Estimates for ideal, clean interfaces

Within ML-predicted r²SCAN+rVV10, the Y2BiO2(001)/thallium bromide (100) interface (remark: this method failed a lab check: work of separation) is found to have an ideal work of separation of 0.82 J m⁻².

the polonium(100)/yttrium platinum antimonide (100) interface was studied in ML-predicted r²SCAN+rVV10 (remark: this method failed a lab check: work of separation), where its ideal work of separation equals 1.2 J m⁻².